Machine-learning estimates, not calculations

When B_Ni + V_Ni complex in fcc Ni is calculated with ML-predicted r2SCAN, the kinetic barrier to long-range diffusion is 1.08 eV.
When the +4 state of mobile interstitial Zr in GaN (P63mc) (wurtzite) is calculated with ML-predicted HSE06, the migration barrier is 1.78 eV.
We ran surrogate r2SCAN on C_In bound to a nearest-neighbour In vacancy carrying total charge -2 in zinc-blende InP and found that its hopping barrier for long-range diffusion is 3.07 eV.
When Te on P moving with a neighbouring V_P [+2] in GaP (F-43m) (zinc-blende) is calculated with ML-r2SCAN, the migration barrier is 2.98 eV.
We ran ML-r2SCAN on the +1 state of the interstitial Au atom in HfO2 (Pca21) (polar orthorhombic) and found that its migration barrier is 1.25 eV.
We ran estimated r2SCAN on the Al interstitial, q = +3 in Cu2O (Pn-3m) (cuprite) and found that its rate-limiting migration barrier is 0.71 eV.
When the In_Si-V_Si pair [0] in SiC (P63mc) (4H) is calculated with ML-estimated r2SCAN, the kinetic barrier to long-range diffusion is 5.74 eV.
When P on Cu moving with a neighbouring V_Cu in Cu (Fm-3m) (fcc) is calculated with ML-r2SCAN, the long-range migration barrier is 0.85 eV.
When Y interstitial, q = +3 in orthorhombic Si2N2O is calculated with ML-estimated r2SCAN, the hopping barrier for long-range diffusion is 1.31 eV.
We ran surrogate r2SCAN on Co on interstitial sites in the +2 charge state in Ga2O3 (β-phase) and found that its migration barrier is 0.37 eV.
When interstitially diffusing Mo carrying total charge +4 in bixbyite In2O3 is calculated with surrogate r2SCAN, the migration barrier is 1.66 eV.
When Br substituting Ta and migrating via a Ta vacancy in WC-type TaN is calculated with surrogate r2SCAN, the activation energy for migration is 3.58 eV.
When the 0 state of Pt in interstitial configuration in ZnSe (zinc-blende) is calculated with ML-predicted r2SCAN, the hopping barrier for long-range diffusion is 0.67 eV.
We ran ML-estimated r2SCAN on migration of interstitial W in MoS2 (P63/mmc) (bulk 2H, charge 0) and found that its kinetic barrier to long-range diffusion is 1.42 eV.
When interstitial Sb carrying total charge -1 in Si3N4 (β-phase) is calculated with ML-predicted HSE06, the diffusion barrier is 0.35 eV.
We ran surrogate HSE06 on Bi on C moving with a neighbouring V_C with charge +1 in C (Fd-3m) (diamond-cubic) and found that its hopping barrier for long-range diffusion is 11.27 eV.
We ran ML-HSE06 on interstitially diffusing Mo in charge state +4 in ZnO (wurtzite) and found that its activation energy for migration is 1.44 eV.
When mobile interstitial Ca, q = +2 in ZrSiO4 (zircon-type) is calculated with ML-estimated r2SCAN, the activation energy for migration is 0.27 eV.
When interstitial bismuth diffusion in Al2O3 (R-3c) (corundum, charge -1) is calculated with ML-HSE06, the diffusion barrier is 1.27 eV.
When interstitial C in charge state +2 in bixbyite Sc2O3 is calculated with estimated r2SCAN, the migration enthalpy is 1.67 eV.
We ran ML-predicted HSE06 on I(O) diffusing via V(O), q = +1 in ZrO2 (monoclinic) and found that its hopping barrier for long-range diffusion is 2.93 eV.
When interstitially diffusing Hf in the +4 charge state in Y3Al5O12 (Ia-3d) (garnet) is calculated with ML-predicted HSE06, the rate-limiting migration barrier is 1.81 eV.
When interstitial vanadium diffusion in zinc blende AlAs (q = +1) is calculated with ML-estimated r2SCAN, the migration barrier is 1.11 eV.
When the 0 state of Cu on Si moving with a neighbouring V_Si in Si (Fd-3m) (diamond-cubic) is calculated with estimated r2SCAN, the activation energy for migration is 0.95 eV.